Estimated by a model fitted to DFT

| compound | symmetry | system | theory | remark | result |
|---|---|---|---|---|---|
| polar orthorhombic HfO2 | - | Fe_Hf–V_Hf pair [-3] | ML-r2SCAN | - | migration barrier 2.78 eV |
| 4H-SiC | - | Al_Si substitutional defect next to an extra Cu atom between lattice sites | ML-HSE06 | - | binding energy (attraction positive) for Al_Si(-1) + Cu_i(+1) → Al_Si–Cu_i(0) 0.85 eV |
| θ-Al2O3 | - | Zn at a site normally held by Al as a nearest neighbour of a single Zr atom replacing Al | ML-estimated HSE06 | - | reaction energy gain for Zn_Al(-1) + Zr_Al(-1) → Zn_Al–Zr_Al(-2) -0.25 eV |
| InGaZnO4 | P2/m | Mg_Zn-Ti_In complex, an ordered alloy | ML-estimated HSE06 | - | Fermi-level-dependent binding energy at the conduction band's bottom 0.04 eV |
| diamond (C) | - | Na_i interstitial beside a Sn_C substitution | ML-estimated HSE06 | - | binding energy (positive if they attract) (between neutral defects) 0.03 eV |
| 2H-AlN | - | vacant aluminum site paired with a cobalt interstitial | surrogate HSE06 | shallow levels aren't counted | ε(0/-1) referenced to the valence band edge 2.79 eV |
| wurtzite GaN | - | sulfur at a nitrogen site paired with interstitial nickel | ML-HSE06 | - | equilibrium binding energy at the valence band's top -1.23 eV |
| β-Ga2O3 | - | nearest-neighbor pair of a vacant oxygen site and a Ca_Ga substitution | estimated HSE06 | shallow levels aren't counted | transition level above valence band (+1/-1) 3.27 eV |
| Si2N2O | Cmc21 | Nb_i, q = +3, orthorhombic | estimated HSE06 | - | migration enthalpy 1.17 eV |
| diamond cubic Si | - | 1NN complex of interstitial Mn with As substituting for Si | ML-HSE06 | - | neutral complex dissociation energy 0.36 eV |
| bixbyite Sc2O3 | - | Re on Sc's site next to Sn on Sc's site | surrogate HSE06 | shallow levels aren't counted | transition level below conduction band (0/-1) 1.25 eV |